Rough figures, taken from calculations and perturbed at random

Q: What does approximate HSE give for the sodium–vacancy complex (NaCa–VCa) in fluorite CaF2 (remark: the host may rearrange around Na_Ca–v_Ca(0); the host may rearrange around Na_Ca–v_Ca(-1))?
A: The (0/-1) thermodynamic transition level above the valence band edge is 1.52 eV.

Task: estimate the approximate HSE result for Ga on Al's site next to a vacancy of Al in alpha-Al2O3 (R-3c) (remark: Ga_Al–v_Al can rearrange into a lower defect).
Answer: (-2/-3) thermodynamic transition level above the valence band edge 2.35 eV